Machine-learning estimates for possibly hypothetical materials:

the β-(InₓGa₁₋ₓ)₂O₃ (x = 0.125)/β-(AlₓGa₁₋ₓ)₂O₃ (x = 0.75) heterojunction, coherently strained to (010)-oriented β-Al₀.₇₅In₀.₂₅GaO₃ was studied in an ML model of a dielectric-dependent hybrid + spin-orbit coupling (remark: this method failed a lab check), where its conduction band offset E_c(β-Al₁.₅Ga₀.₅O₃) − E_c(β-In₀.₂₅Ga₁.₇₅O₃) equals 1.7 eV.
Within an ML model of a dielectric-dependent hybrid + spin-orbit coupling, the BaₓSr₁₋ₓTiO₃ (x = 0.5)/Ba₀.₅Pb₀.₅Hf₀.₂₅Ti₀.₇₅O₃ heterojunction, coherently strained to (001)-oriented LaScO₃ (remark: this method failed a lab check) is found to have a conduction band offset E_c(Ba₀.₅Pb₀.₅Hf₀.₂₅Ti₀.₇₅O₃) − E_c(Ba₀.₅Sr₀.₅TiO₃) of -0.1 eV.
Within an ML model of a dielectric-dependent hybrid + spin-orbit coupling, the Sr₀.₅Pb₀.₅Zr₀.₇₅Hf₀.₂₅O₃/PbSnO₃ heterojunction, coherently strained to (001)-oriented PbZr₀.₂₅Sn₀.₇₅O₃ (remark: this method failed a lab check) is found to have a conduction band offset E_c(PbSnO₃) − E_c(Sr₀.₅Pb₀.₅Zr₀.₇₅Hf₀.₂₅O₃) of -1.6 eV.
Within an ML model of a dielectric-dependent hybrid + spin-orbit coupling, the β-(AlₓGa₁₋ₓ)₂O₃ (x = 0.375)/β-(AlₓGa₁₋ₓ)₂O₃ (x = 0.75) heterojunction, coherently strained to (2̄01)-oriented β-Al₁.₂₅In₀.₅Ga₀.₂₅O₃ (remark: this method failed a lab check) is found to have a conduction band offset E_c(β-Al₁.₅Ga₀.₅O₃) − E_c(β-Al₀.₇₅Ga₁.₂₅O₃) of 0.6 eV.
Within an ML model of a dielectric-dependent hybrid + spin-orbit coupling, the β-AlInₓGa₁₋ₓO₃ (x = 0.5)/β-(AlₓIn₁₋ₓ)₂O₃ (x = 0.75) heterojunction, coherently strained to (010)-oriented β-Ga₂O₃ (remark: this method failed a lab check) is found to have a conduction band offset E_c(β-Al₁.₅In₀.₅O₃) − E_c(β-AlIn₀.₅Ga₀.₅O₃) of 0.8 eV.
the β-(AlₓIn₁₋ₓ)₂O₃ (x = 0.75)/β-Al₀.₂₅In₀.₂₅Ga₁.₅O₃ heterojunction, coherently strained to (010)-oriented β-Al₀.₇₅Sc₁.₂₅O₃ was studied in an ML model of a dielectric-dependent hybrid + spin-orbit coupling (remark: this method failed a lab check), where its conduction band offset E_c(β-Al₀.₂₅In₀.₂₅Ga₁.₅O₃) − E_c(β-Al₁.₅In₀.₅O₃) equals -0.8 eV.
Within an ML model of a dielectric-dependent hybrid + spin-orbit coupling, the KTaO₃/BiY₀.₇₅Al₀.₂₅O₃ heterojunction, coherently strained to (001)-oriented BaZrO₃ (remark: this method failed a lab check) is found to have a conduction band offset E_c(BiAl₀.₂₅Y₀.₇₅O₃) − E_c(KTaO₃) of 0.7 eV.
Within an ML model of a dielectric-dependent hybrid + spin-orbit coupling, La0.5Bi0.5ScO3/K0.5Ag0.5NbO3 on PbSnO3(001) (remark: this method failed a lab check) is found to have a conduction band offset E_c(K₀.₅Ag₀.₅NbO₃) − E_c(La₀.₅Bi₀.₅ScO₃) of -1.5 eV.
the β-Al₀.₅In₀.₂₅Ga₁.₂₅O₃/β-AlGaO₃ heterojunction, coherently strained to (010)-oriented β-Al₀.₇₅In₀.₂₅GaO₃ was studied in an ML model of a dielectric-dependent hybrid + spin-orbit coupling (remark: this method failed a lab check), where its conduction band offset E_c(β-AlGaO₃) − E_c(β-Al₀.₅In₀.₂₅Ga₁.₂₅O₃) equals 0.9 eV.
the KNbO₃/BaSnₓTi₁₋ₓO₃ (x = 0.25) heterojunction, coherently strained to (001)-oriented NdScO₃ was studied in an ML model of a dielectric-dependent hybrid + spin-orbit coupling (remark: this method failed a lab check), where its conduction band offset E_c(BaSn₀.₂₅Ti₀.₇₅O₃) − E_c(KNbO₃) equals 0.5 eV.
Within an ML model of a dielectric-dependent hybrid + spin-orbit coupling, the β-Ga₂O₃/β-(AlₓGa₁₋ₓ)₂O₃ (x = 0.75) heterojunction, coherently strained to (001)-oriented β-AlIn₀.₂₅Ga₀.₇₅O₃ (remark: this method failed a lab check) is found to have a conduction band offset E_c(β-Al₁.₅Ga₀.₅O₃) − E_c(β-Ga₂O₃) of 1.3 eV.
Within an ML model of a dielectric-dependent hybrid + spin-orbit coupling, the NaNbO₃/NaTaO₃ heterojunction, coherently strained to (001)-oriented SrTiO₃ (remark: this method failed a lab check) is found to have a conduction band offset E_c(NaTaO₃) − E_c(NaNbO₃) of 0.7 eV.